Surrogate-model predictions for known or invented materials.

(121) La₅AgTe₄ surface in I4/m | ML-r²SCAN | surface energy 0.56 J/m²
Ca3AgCu3In2 in P-62m | ML-r²SCAN | bulk modulus 55 GPa
crystalline Fe on amorphous ZrO2 | ML-r²SCAN (remark: a learned potential made the glass) | unrelaxed work of separation 2.14 J/m²
Ba2AlCuSi2SeN6 in P-1, (001) surface, from the bulk band edges | ML-r²SCAN | ionization potential 3.32 eV
tetragonal ZrO₂(001) deposited on B1 NaI(100) | ML-r2SCAN+rVV10 (remark: this method failed a lab check) | work of separation 0.37 J/m²
amorphous Na₃₉Sb₁₉Se₄₂ (at.%) | ML-r2SCAN with HSE06's shift (remark: a learned potential made the glass; this method failed a lab check) | predicted Tauc gap 1.73 eV
Re₅Sb₆As₄ in P6₃/mmc, Sn substitutional on Sb | ML-r2SCAN+rVV10 with HSE06 band edges (remark: further charges may be stable) | transition level above valence band (0/-1) 0.01 eV
C2/m Ni3Sn4(001) on Pnma Mg2SiO4(010) | ML-r2SCAN+rVV10 with HSE06 band edges (remark: this method failed a lab check) | electron barrier 2.81 eV
single-layer phosphorene contacted by Ir(111) | ML-r2SCAN+rVV10 with HSE06 band edges (remark: this method failed a lab check) | electron barrier 0.39 eV
Rh₂Si on top of CdS(101̄0) | ML-r²SCAN | interface energy 1.24 J/m²
(107) BaCa₂PtO₅ surface in Immm | ML-r²SCAN | surface energy 1.20 J/m²
NaK₄Cu₃F₁₂ in Im3̄ | ML-r²SCAN | predicted band gap 0.00 eV
monoclinic Cu₂SiSe₃(010) deposited on cubic GaN(110) | ML-r2SCAN+rVV10 (remark: this method failed a lab check) | work of separation 1.50 J/m²
Ba₂LaTi₃H₃O₆ in P6₃/mmc | ML-r²SCAN | energy of formation -2.46 eV per atom
MgHfTeO₆ in P3̄1c | ML-r²SCAN (remark: without LO-TO splitting) | top optical phonon 718 cm⁻¹
amorphous (SiO₂)₀.₇₇₃(Al₂O₃)₀.₁₄₇(La₂O₃)₀.₀₈ | ML-r²SCAN (remark: a learned potential made the glass) | formation energy -3.07 eV/atom
amorphous Hf0.8Y0.2S1.16N0.5 on monolayer WSe2 | ML-r2SCAN with hybrid band edges (remark: a learned potential made the glass; this method failed a lab check) | electron barrier 0.84 eV
(202̄3) CuPtIrS₄ surface in P6₃mc, from the bulk band edges | ML-HSE | ionization potential 5.88 eV
InIrO₃ in R3̄ | ML-r²SCAN | predicted band gap 0.66 eV
Nb₅PdAu₄ in P4/mmm | ML-r²SCAN | plasma frequency 5.71 eV
(001) CaTa₂O₄ surface in Pmm2, from the bulk band edges | ML-r²SCAN | ionization potential 2.43 eV
SmTa2IrO4 in Fd-3m | ML-r²SCAN | plasma frequency 2.88 eV
Al3Sc(111) on Si-ended La2SiO5(010) (X1 oxyorthosilicate structure) | ML-r2SCAN+rVV10 with HSE06 band edges | electron barrier 1.68 eV
amorphous (Ta₂O₅)₀.₂₉₁(SiO₂)₀.₄₅₉(TiO₂)₀.₁₈₉(Al₂O₃)₀.₀₆₁ | ML-HSE (remark: a learned potential made the glass) | predicted gap with tail states 4.59 eV